Estimates for ideal, clean interfaces

ML-r²SCAN+rVV10 gives LiZn(111) on Sr₃GaN₃(0001) (remark: this method failed a lab check: work of separation) a work of separation of 1.5 J/m2.
ML-r²SCAN+rVV10 predicts that NbRu(110) on SnO₂(110) (remark: this method failed a lab check: work of separation) has a work of separation of 3.1 J/m2.
ML-r²SCAN+rVV10 gives TiN(100) on NaLuS₂(101̄4) (remark: this method failed a lab check: work of separation) a work of separation of 0.7 J/m2.
ML-r²SCAN+rVV10 predicts that Ba₃In₂O₆(001) on MgGeAs₂(001) has a work of separation of 1.2 J/m2.